Machine-learning estimates, not calculations

ML-estimated HSE06 gives a vacancy of In next to interstitial O in zinc-blende InP an energy lowering upon pairing, v_In(-1) + O_i(0) → v_In–O_i(-1) of 0.92 eV.